All results below come from a machine-learned surrogate that estimates what the named method would give; none is a calculation or measurement. Some random noise has been added.

The entry for TiSi2(001) (C54 type) covered first with a sheet density of 8.2e14 carbon atoms per cm² and then with Na(110) (remark: this method has passed no lab check, and failed one on pairs that react) records the surrogate r2SCAN+rVV10 relaxed interfacial work of separation as 1.4 J/m2.
Our surrogate HSE06 estimate of the binding energy of the complex for neutral pair from neutral constituents (positive means attraction) for H on O's site next to Se on O's site in wurtzite BeO (P63mc) is about 0.52 eV.
The table lists the surrogate HSE06 binding energy of the complex (energy cost of separating the pair) for neutral pair from neutral constituents for a complex of a native oxygen interstitial and iron substituting for zirconium in zircon (ZrSiO₄) as about 1.46 eV.
Property: interface segregation energy; system: aluminum occupying one Si site at the interface that Si(110) forms with ScNi2Ga (remark: an idealized interface); surrogate r2SCAN value: about -1.7 eV.
Evaluating the complex binding energy (positive = bound) for neutral defects for substitutional antimony on the aluminum site paired with substitutional fluorine on the oxygen site (Sb_Al–F_O) in corundum (aluminum oxide) with surrogate HSE06 gives 1.2 eV.
If you need the binding energy of the complex (energy cost of separating the pair) for neutral pair from neutral constituents for the Sn(W)-Cl(i) associate in 2H-Se2W, surrogate HSE06 gives 0.8 eV.
